These calculated values have been blurred a little, so none is exact.

For the E_seg per defect of a Σ = 11 (113) CSL boundary in copper modeled in a 3-fold cell with one C atom in void 1 and another in void 3, approximate HSE06 (VASP, on a learned potential's structure, coarse mesh) yields about -0.8 eV.
With the approximate r2SCAN functional, the E_seg per defect for a Σ17(410) grain boundary in Cu with S in hole 1 and O for its roomy atom works out to about -1.1 eV.
What does approximate r2SCAN (Ansatz, relaxing) give for the E_seg per defect of a Σ3(111) grain boundary in Cu with O at interstitial site 3 and vacancies at both the loose and the tight site, in a 3-fold supercell? about -0.74 eV.
With approximate r2SCAN (Ansatz, on a learned potential's structure, coarse mesh), the E_seg per defect for the Σ7(123) GB of Rh doped interstitially with H at position 1 and S at position 3 and substitutionally with H at the spacious site and P at the tight site is about -1.07 eV.
Checked the approximate r2SCAN (Ansatz, relaxing) E_seg per defect for a (10-11) grain boundary in Ru with a vacancy at the tight site in a 2-fold supercell and got about -0.88 eV.
The approximate r2SCAN (VASP, on a learned potential's structure, coarse mesh) E_seg per defect for a Σ9(221) grain boundary in Ir with H in hole 1 and H in hole 2 and H in hole 3 is -0.45 eV.
In approximate r2SCAN, the E_seg per defect associated with the P-doped W Σ13(510) GB (interstitial site 1) is about -3.1 eV.
At the approximate r2SCAN (VASP, on a learned potential's structure, coarse mesh) level, the E_seg per defect for the B-doped Mo Σ11(113) GB (interstitial site 1) is about -3.85 eV.
